# Learned estimates of DFT results for materials that may not exist

ML-DFT (r2SCAN) gives Ta2AlC on AlN(000-1) an interface energy of 1.18 J m⁻². ML-DFT (r2SCAN) predicts that Lu3Ti2NbPoO13 (space group P-1) has a static dielectric constant ε_0 of 43.3. ML-hybrid DFT (HSE06) predicts that the (101) surface of Sr2GeWO6 (space group P1) (from the bulk band edges) has an ionization potential (IP) of 4.13 eV. ML-DFT (r2SCAN) predicts that CuOP2Y2 (space group C2/m) (remark: without LO-TO splitting) has a highest Γ-point phonon frequency of 489 1/cm. ML-r2SCAN+rVV10 predicts that CuAu(101) on VB(111) (CrB structure) (remark: this method failed a lab check) has a reversible work per unit area to separate the interface into two free surfaces of 3.16 J m⁻². ML-r2SCAN+rVV10 gives a GdRbTe2(10-14) slab (space group R-3m) (from the bulk band edges) an ionization potential (IP) of 4.60 eV. an ML model of a learned potential predicts that a-(SiO2)0.594(Ta2O5)0.143(MgO)0.263 has a density ρ of 3.87 g/cm^3. ML-DFT (r2SCAN) predicts that EuSbO2I (space group Cmcm) has a m_h of 38 m₀.